Estimates, from a fitted model

Columns: ML-estimated Young's modulus [gigapascals]; ML-estimated Debye temperature [K]; ML-estimated volume per atom [Å³]
Ti<sub>0.8</sub>W<sub>0.2</sub>C is 502 795 10.31
Eu<sub>2</sub>Co<sub>17</sub> is 165 354 13.22
Pt<sub>0.79</sub>Ni<sub>0.21</sub> is 225 276 14.24
Ti3Si0.43Ge0.57C2 is 317 729 12.15
Al0.8Co6.32W0.792Nb0.088 is 258 450 11.62
Gd<sub>2</sub>PGa<sub>8</sub> is 105 282 19.05
PdPtSn (P-6m2, #187) is 118 223 16.72
Nb<sub>5</sub>SnAl<sub>2</sub> is 212 359 17.61